- Sc$_2$GeS$_5$ [P2$_1$/c], evaluated at temperature T = 300 K: ML-r²SCAN+rVV10 κ$_{lat}$ without phonon-isotope scattering 2.34 W m-1 K-1
- Ba$_2$Na$_9$Al$_4$C$_3$O$_{17}$ [P$\bar{1}$], evaluated at temperature T = 300 K: ML-r2SCAN κ$_{lat}$ without phonon-isotope scattering 1.30 W m-1 K-1